Machine-learning estimates, not calculations

[ML-estimated r2SCAN+rVV10] Pnma TiSi(110) deposited on Fm-3m Cs2PtCl6(110) (remark: this method failed a lab check: work of separation): work of separation = 1.14 J m⁻²
[ML-estimated r2SCAN+rVV10] Fm-3m Al(111) deposited on Pm-3m SrTl(110): work of separation = 1.39 J m⁻²
[ML-estimated r2SCAN+rVV10] F-43m BN(110) deposited on I-42d CuAlS2(110): work of separation = 1.13 J m⁻²
[ML-estimated r2SCAN+rVV10] F-43m GaSb(110) deposited on R-3 Ba2BiSbO6(11-20): work of separation = 0.91 J m⁻²
[ML-estimated r2SCAN+rVV10] Fm-3m HoS(100) deposited on F-43m CdSe(100) (remark: this method failed a lab check: work of separation): work of separation = 0.94 J m⁻²
[ML-estimated r2SCAN+rVV10] Fm-3m Pt(110) deposited on I-42d ZnGeP2(101) (remark: this method failed a lab check: work of separation): work of separation = 3.42 J m⁻²
[ML-estimated r2SCAN+rVV10] P6_3/mmc YCuO2(10-10) deposited on F-43m ZnS(110): work of separation = 0.77 J m⁻²
[ML-estimated r2SCAN+rVV10] Pd(111) on SnO(001) (litharge structure) (remark: this method failed a lab check: a work of adhesion's change between two substrates): work of separation = 2.29 J m⁻²
[ML-estimated r2SCAN+rVV10] film of Sb(0001) on TaC(001) (rock salt type) (remark: this method has passed no lab check, and failed one on pairs that react): work of separation = 0.75 J m⁻²
[ML-estimated r2SCAN+rVV10] P6/mmm HfB2(10-11) on Fm-3m HfO2(110) (remark: this method failed a lab check: work of separation): work of separation = 2.03 J m⁻²
[ML-estimated r2SCAN+rVV10] Pnnm CuSe2(010) deposited on P6_3/mmc Ti(0001): work of separation = 4.06 J m⁻²
[ML-estimated r2SCAN+rVV10] Fm-3m Pd(111) deposited on I4/mcm Pt3Ge(101): work of separation = 3.72 J m⁻²
[ML-estimated r2SCAN+rVV10] I-42d AgGaSe2(101) deposited on I4/mmm Ba2PbO4(001): work of separation = 0.85 J m⁻²
[ML-estimated r2SCAN+rVV10] P6_3/mcm Zr5Si3(10-10) deposited on F-43m ScNiBi(110) (remark: this method failed a lab check: work of separation): work of separation = 2.69 J m⁻²
[ML-estimated r2SCAN+rVV10] P6/mmm YSi2(11-20) deposited on Pmmn RuB2(110): work of separation = 2.38 J m⁻²
[ML-estimated r2SCAN+rVV10] F-43m ZnS(110) deposited on Cmc2_1 Zn2PN3(100): work of separation = 0.66 J m⁻²